Machine-learning estimates, not calculations

[estimated r²SCAN+rVV10] RuO2(100)/Ti3InN(100) stack: interfacial work of separation = 5.2 J m⁻²
[estimated r²SCAN+rVV10] PaIr3(110)/TaSe3(001) stack: interfacial work of separation = 2.3 J m⁻²
[estimated r²SCAN+rVV10] Pnma PtSi(101) on P63/mcm Zr5Al3C(10-10): interfacial work of separation = 3.5 J m⁻²
[estimated r²SCAN+rVV10] Pt(110)/Au(110) stack: interfacial work of separation = 3.9 J m⁻²
[estimated r²SCAN+rVV10] P42/nmc ZrO2(001) on P-3m1 CaCd2P2(0001): interfacial work of separation = 0.9 J m⁻²
[estimated r²SCAN+rVV10] Dy(10-10)/Pt2Si(112) stack: interfacial work of separation = 4 J m⁻²
[estimated r²SCAN+rVV10] TiSi2(111) (Fddd)/Ti2O(01-11) stack: interfacial work of separation = 2.8 J m⁻²
[estimated r²SCAN+rVV10] Pt3Si(110)/Na3Sb(10-10) stack (remark: this method failed a lab check: work of separation): interfacial work of separation = 1.4 J m⁻²
[estimated r²SCAN+rVV10] Fd-3m TiW(110) [bcc (110)] on C2 Ni5Ge3(110): interfacial work of separation = 4.1 J m⁻²
[estimated r²SCAN+rVV10] Sn(100)/M′-fergusonite-structured YTaO4(−111) (remark: this method failed a lab check: a work of adhesion's change between two substrates): interfacial work of separation = 0.4 J m⁻²
[estimated r²SCAN+rVV10] VH2(111)/ZrNi3(0001) stack: interfacial work of separation = 3.2 J m⁻²
[estimated r²SCAN+rVV10] R-3m Ti5Al2C3(0001) on P6/mmm YGa2(10-11): interfacial work of separation = 3.1 J m⁻²